Estimates, from a fitted model

For each compound: ML-estimated forbidden gap [eV]; ML-estimated static relative permittivity; ML-estimated thermal conductivity κ [W/mK]; ML-estimated thermal expansion coefficient α [10⁻⁶ K⁻¹]
CuAu0.99Ag0.01Se4 is 0.54, 18.9, 1.66, 13.5
Na0.11Rb0.89Cs2VS4 is 2.3, 7.8, 0.67, 28.9
AlHg₂SbBr₄ is 2.3, 16.3, 0.460, 30.2
Eu₂Ge₂Se₄.₈₅S₀.₁₅ is 1.7, 12.6, 1.10, 13.5
BaTl₂SiSe₄ is 2.1, 18.7, 0.427, 16.5
Pr₂Te₁.₈Pb₀.₂O₇ is 3.5, 17.5, 1.36, 11.6
Ce₃ClO₄ is 2.6, 16.0, 2.85, 13.2
Cr0.92Hg0.08I2 is 2.0, 7.4, 0.86, 21.9
LiZn₀.₀₁Mg₀.₉₉P is 2.2, 11.8, 7.1, 14.5
BaMnSO is 2.3, 13.4, 2.01, 13.0
YbOBiS₂ is 1.0, 54, 1.43, 13.2
Nb2Ge0.95Cu0.05Te4 is 0.25, 45.8, 1.42, 12.8
Ba₃Nb₂S₈ is 2.0, 24.5, 0.73, 16.7
TaAgF7 is 2.3, 7.1, 1.57, 20.6
Nb₂Tl₄S₁₀.₁₈Te₀.₈₂ is 1.7, 21.7, 0.60, 20.8
K₂Sn₃(SbSe₅)₂ is 1.5, 22.9, 0.67, 20.0
O₉P₂Sr₀.₁Te₁.₉ is 4.4, 13.0, 2.48, 11.6
LaAgO₃ is 1.5, 20.3, 3.77, 11.6
NaLiZn0.98Mg0.02S2 is 3.4, 10.5, 2.18, 21.9
Ba2VGaO6 is 2.9, 15.2, 2.49, 11.0
Rb₂Cd₆Sn₂Te₁₁ is 1.1, 12.0, 0.429, 19.1
BaS₁.₉₆O₀.₀₄ is 2.6, 9.4, 1.38, 16.2
Cs₂MnV₂O₆Br₂ is 1.9, 7.5, 1.10, 18.8
Rb0.099Cs0.891IrO2 is 1.4, 9.4, 3.26, 17.0
Ag2NiSnS4 is 1.2, 11.9, 0.72, 9.0
Ca₀.₅Cr₂Co₀.₅O₄ [Fd3̄m] is 2.6, 10.9, 4.93, 7.6
RbCa₄Sb₃O₁₂ is 4.3, 14.1, 2.50, 11.4
Y₀.₆La₀.₄H₃ is 2.3, 20.2, 3.82, 14.0
Na2Ge2HgSe6 is 2.2, 11.5, 0.63, 15.6
PPdO is 1.7, 10.8, 5.4, 10.3
YbMgCr0.01Al0.99O4 is 4.2, 13.4, 5.9, 7.3
Rb₂Sr₃C₃S₉F₂ is 3.7, 9.3, 0.91, 24.5